Estimates for ideal, clean interfaces

When a ScB₁₂(110)/Ni₂In₃(01-11) junction is calculated with surrogate r2SCAN+rVV10, the work per unit area to separate the interface into two free surfaces is 2.63 J m⁻².

When a NbAs(001)/ScPt₃(100) junction is calculated with surrogate r2SCAN+rVV10, the work per unit area to separate the interface into two free surfaces is 4.42 J m⁻².

We ran surrogate r2SCAN+rVV10 on an Al(110)/CuBr(110) junction (remark: this method failed a lab check: work of separation) and found that its work per unit area to separate the interface into two free surfaces is 1 J m⁻².

When an AlB₂(0001)/TiRu(110) junction is calculated with surrogate r2SCAN+rVV10, the work per unit area to separate the interface into two free surfaces is 4.6 J m⁻².

When a NbRu(101)/CaO(100) junction is calculated with surrogate r2SCAN+rVV10 (remark: this method failed a lab check: work of separation), the work per unit area to separate the interface into two free surfaces is 1.29 J m⁻².

When a Ni₃P(110)/Ni₃Sn₄(100) junction is calculated with surrogate r2SCAN+rVV10, the work per unit area to separate the interface into two free surfaces is 2.82 J m⁻².

We ran surrogate r2SCAN+rVV10 on BiOCl(001) with a Rh(001) overlayer (remark: this method failed a lab check: a work of adhesion's change between two substrates) and found that its reversible work per unit area to separate the interface into two free surfaces is 0.78 J m⁻².

When a Pt₃Si(110)/ZrSi(001) junction is calculated with surrogate r2SCAN+rVV10, the work per unit area to separate the interface into two free surfaces is 3.83 J m⁻².

When a CuSbS₂(001)/PbF₂(111) junction is calculated with surrogate r2SCAN+rVV10, the work per unit area to separate the interface into two free surfaces is 0.36 J m⁻².

When a TiGa₃(112)/LaTaO₄(001) junction is calculated with surrogate r2SCAN+rVV10 (remark: this method failed a lab check: work of separation), the work per unit area to separate the interface into two free surfaces is 0.97 J m⁻².

When Pm-3m BaMoO3(100) on Pm-3m TbMg(100) is calculated with surrogate r2SCAN+rVV10, the work per unit area to separate the interface into two free surfaces is 3.13 J m⁻².

We ran surrogate r2SCAN+rVV10 on a MnAl(001)/Sr₂Sn(001) junction (remark: this method failed a lab check: work of separation) and found that its work per unit area to separate the interface into two free surfaces is 1.39 J m⁻².

We ran surrogate r2SCAN+rVV10 on Cmcm LaRh(010) on Fd-3m Ge(111) (remark: this method failed a lab check: work of separation) and found that its work per unit area to separate the interface into two free surfaces is 2.13 J m⁻².

We ran surrogate r2SCAN+rVV10 on an YbIn(110)/ZrW₂(110) junction and found that its work per unit area to separate the interface into two free surfaces is 3.22 J m⁻².

When a RbSmO₂(0001)/V₂O₅(001) junction is calculated with surrogate r2SCAN+rVV10, the work per unit area to separate the interface into two free surfaces is 1.18 J m⁻².

We ran surrogate r2SCAN+rVV10 on a Ni₃Sn₄(100)/Ti₆Ge₅(110) junction and found that its work per unit area to separate the interface into two free surfaces is 2.72 J m⁻².